Approximate values from a learned model for real and hypothetical materials (not calculations).

## Mg3P2O8(011)/FeS2(100) heterostructure
ML-r2SCAN+rVV10 with HSE06 band edges results
barrier height for holes going from Mg3P2O8 to FeS2: -2.58 eV

## monoclinic Y2NiGeO6 (space group P21/c)
ML-HSE06 results
predicted energy gap: 5.15 eV

## orthorhombic Ba2Fe6Se11 (space group Pnnm)
ML-r2SCAN+U results
predicted energy gap: 0.98 eV

## single-layer ZrSe2 in contact with Sb(01-12)
ML-r2SCAN+rVV10 with HSE06 band edges results
remark: this method failed a lab check
electron injection barrier: 0.23 eV

## cubic GaN (space group F-43m), N-on-Ga antisite
ML-r2SCAN with HSE06 band edges results
remark: further charges may be stable
donor level (0/+1) above Ev: 1.93 eV

## amorphous Al0.52Y0.48O1.5
ML-r2SCAN results
remark: a learned potential made the glass
formation energy: -3.43 eV/atom

## amorphous B64Mg21Si15 oxide
ML-r2SCAN results
remark: a learned potential made the glass
low-frequency dielectric constant: 4.81

## Al0.75Ga0.25As0.1875P0.8125–Ga0.125Al0.875P heterointerface (substrate: Al0.9375Ga0.0625As(110))
ML-HSE06 + spin-orbit coupling results
remark: this method failed a lab check
barrier height for electrons going from Al0.75Ga0.25As0.1875P0.8125 to Al0.875Ga0.125P: -0.12 eV

## amorphous SiO2/HfO2 stack with an oxide layer whose cations are 75% phosphorus and 25% niobium
ML-r2SCAN results
remark: a learned potential made the glass; this method failed a lab check; the HfO2 is largely crystalline
threshold voltage shift: -0.473 V

## orthorhombic Sr2Au6ZnAl (space group Immm)
ML-r2SCAN results
bare plasma frequency ωpl: 4.61 eV

## RbMg2 (space group Imma), (101) surface
ML-r2SCAN results
surface energy σ: 0.30 J m⁻²

## V2C on ZnTe(110)
ML-r2SCAN with HSE06 band edges results
remark: this method failed a lab check
electron injection barrier: 0.87 eV

## YCrCoSi2 (space group P4/nmm), (102) surface
ML-r2SCAN results
WF: 3.97 eV

## PbTiO3/AgNb0.75Sb0.25O3 on SrTiO3(001)
an ML model of a dielectric-dependent hybrid + spin-orbit coupling results
remark: this method failed a lab check
barrier height for holes going from PbTiO3 to AgNb0.75Sb0.25O3: 0.52 eV

## rhombohedral BiAlSe2 (space group R-3m), (Al_Se + Se_Al) defect complex, charge: 0
ML-r2SCAN results
defect formation energy E_form of a closely spaced antisite pair: 4.55 eV

## Ag(111) deposited on Ta3N5(110) (pseudobrookite type)
ML-r2SCAN+rVV10 results
remark: this method failed a lab check
interfacial cleavage energy: 1.03 J m⁻²

## LuSn/amorphous ZrO2, with 4.5 interfacial O atoms per nm²
ML-r2SCAN results
remark: a learned potential made the glass
unrelaxed interfacial separation energy per unit area: 4.07 J m⁻²

## amorphous Ti0.6Hf0.23Si0.17O2
ML-r2SCAN+rVV10 results
remark: a learned potential made the glass
mass density (ρ): 4.94 g/cm³

## Al27P26N (space group F-43m), (100) surface, from the bulk band edges
ML-r2SCAN results
IP: 5.63 eV

## triclinic KBiCl4 (space group P-1)
ML-HSE06 results
ion-clamped dielectric constant: 3.32

## CuSi4O9 (space group I41/acd)
ML-r2SCAN results
predicted energy gap: 1.94 eV

## trigonal BaCd2As2 (space group P-3m1)
ML-r2SCAN results
remark: without LO-TO splitting
top zone-centre optical mode: 163 cm-1

## Rb3IrH6 (space group I4/mmm)
ML-r2SCAN results
effective hole mass: 34 mₑ

## hexagonal Ca4Mg2Ga6Fe6Pd (space group P-6)
ML-r2SCAN results
bare plasma frequency ωpl: 2.14 eV

## amorphous In40Se35Te25
ML-r2SCAN with HSE06's shift results
remark: a learned potential made the glass; this method failed a lab check
predicted optical band gap (Tauc): 1.03 eV

## amorphous In0.51Sn0.41Hf0.08O1.745
ML-r2SCAN results
remark: a learned potential made the glass
low-frequency dielectric constant: 16.0

## orthorhombic ordered Cs0.5Li0.5SmSe2 (space group Cmcm), temp. 300 K
ML-r2SCAN+rVV10 results
isotope-pure lattice thermal conductivity (LTC): 2.21 W m-1 K-1

## amorphous Ge16S31Sb37Se16
ML-r2SCAN+rVV10 results
remark: a learned potential made the glass
formation energy: -0.12 eV/atom

## hexagonal Sc2RuMg3(11-20) (space group P63/mmc)
ML-r2SCAN results
surface energy σ: 1.04 J m⁻²

## monolayer WSi2N4 on Ta(111)
ML-r2SCAN+rVV10 results
unrelaxed separation energy per unit area: 0.53 J m⁻²

## tetragonal Tl2CdSnS4 (space group I-42m)
ML-HSE06 with spin-orbit coupling results
predicted energy gap: 1.35 eV

## SeF4 (space group P212121)
ML-r2SCAN+rVV10 results
remark: without LO-TO splitting
top zone-centre optical mode: 728 cm-1